{"formula": "Mg₅Sc₁₈Bi₂PPt", "sg": "Pmm2", "xc": "ML-r2SCAN", "formation energy [eV atom⁻¹]": -0.35}